Estimates for ideal, clean interfaces

SrTl(111) (Pm3̄m) on top of SrZnO₂(001) (Pnma) by ML-predicted r2SCAN+rVV10 (remark: this method failed a lab check: work of separation) → work of interfacial separation 1.44 J/m2
C(0001) (P6₃/mmc) on top of MgPSe₃(0001) (R3̄) by ML-predicted r2SCAN+rVV10 (remark: this method failed a lab check: work of separation) → work of interfacial separation 0.3 J/m2
LaCu₂(101̄1) (P6/mmm) on top of MoO₂(100) (P4₂/mnm) by ML-predicted r2SCAN+rVV10 → work of interfacial separation 1.99 J/m2
SiTe₂(011̄1) (P3̄m1) on top of BaGeF₆(011̄2) (R3̄m) by ML-predicted r2SCAN+rVV10 (remark: this method failed a lab check: work of separation) → work of interfacial separation 0.18 J/m2